Calculated results with some random noise added

* α-Al2O3 (R-3c), Ca on Al's site next to Mg on Al's site: approximate HSE06 hybrid DFT pairing energy for neutral pair from neutral constituents (positive if bound) 1.28 eV
* GaAs, (Ga_As–In_Ga) defect complex: approximate HSE06 hybrid DFT (0/-) acceptor level above the valence band 0.38 eV
* polar orthorhombic HfO2 (Pca2_1), (Al_Hf–F_O) defect complex: approximate HSE06 hybrid DFT (0/2-) transition level above the valence band 5.7 eV
* Ta (Im-3m), Ni–vacancy pair moving on the Ta sublattice, bcc: approximate r2SCAN meta-GGA migration barrier for 3D diffusion 1.48 eV
* bixbyite Sc2O3, (F_O–Mg_Sc) defect complex: approximate HSE06 hybrid DFT pairing energy for F_O (q = +1) + Mg_Sc (q = -1) ⇌ (F_O–Mg_Sc) (q = 0) (positive if bound) 0.4 eV
* Cu2O (Pn-3m), Mg on Cu's site next to a vacancy of Cu: approximate HSE06 hybrid DFT pairing energy for Mg_Cu (q = +1) + V_Cu (q = -1) ⇌ (Mg_Cu–V_Cu) (q = 0) (positive if bound) 2.29 eV
* β-Ga2O3, (Mg_Ga–Ga_i) defect complex: approximate HSE06 hybrid DFT pairing energy for Mg_Ga (q = -1) + Ga_i (q = +1) ⇌ (Mg_Ga–Ga_i) (q = 0) (positive if bound) 0.46 eV
* AlAs, Co_i migration, 1+ charge state, unpaired electrons: 2: approximate r2SCAN meta-GGA migration barrier for 3D diffusion 0.56 eV
* cubic diamond (C), (As_C–N_C) defect complex: approximate HSE06 hybrid DFT (+/0) donor level above the valence band 2.69 eV
* ordered Hf0.5Zr0.5O2 (Pc), (W_Hf–Y_Zr) defect complex, an ordered alloy: approximate HSE06 hybrid DFT pairing energy for W_Hf (q = -1) + Y_Zr (q = -1) ⇌ (W_Hf–Y_Zr) (q = -2) (positive if bound) -0.12 eV
* ZrO2 (P2_1/c), Sc–vacancy pair moving on the Zr sublattice, monoclinic, 5- charge state: approximate r2SCAN meta-GGA (remark: The guest and the vacancy have formal charges of one sign, so they may repel, and be kept together only by the definition) migration barrier E_m in the [0 0 1] direction 2.53 eV
* zincblende Si0.5Ge0.5, (B_Si–Sn_Ge) defect complex, an ordered alloy: approximate HSE06 hybrid DFT (remark: B_Si–Sn_Ge(-1) can rearrange into a lower defect; B_Si(-1) can rearrange into a lower defect; Sn_Ge(0) can rearrange into a lower defect) pairing energy for E_F at the VBM (positive if bound) -0.07 eV
* Si2N2O (Cmc2_1), Li_i migration, orthorhombic, 1+ charge state: approximate HSE06 hybrid DFT migration barrier E_m in the [0 0 1] direction 0.3 eV
* ZrSiO4 (I4_1/amd), Fe_i migration, zircon-type, 3+ charge state, unpaired electrons: 5: approximate r2SCAN meta-GGA migration barrier E_m in the [0 0 1] direction 0.28 eV
* InGaZnO4 (P2/m), N on O's site next to interstitial F, an ordered alloy: approximate HSE06 hybrid DFT (remark: N_O–F_i can rearrange into a lower defect) (-/2-) double acceptor level above the valence band 2.53 eV
* 3C-SiC, (B_Si–B_Si) defect complex: approximate HSE06 hybrid DFT (-/2-) double acceptor level above the valence band 1.31 eV